Surrogate-model predictions

1. SiC in F-43m, Ti interstitial in charge state +2, 3C: ML-predicted r2SCAN kinetic barrier to long-range diffusion 2.25 eV
2. SiGe in F-43m, vanadium migration by the interstitial mechanism, ordered zinc-blende, charge +1: surrogate r2SCAN meta-GGA migration barrier 1.11 eV
3. θ-Al2O3, Te_int in the +6 charge state: ML-estimated r2SCAN migration barrier 3.07 eV
4. CaF2 in Fm-3m, interstitial As diffusion, fluorite-type, charge -1: estimated r2SCAN kinetic barrier to long-range diffusion 0.69 eV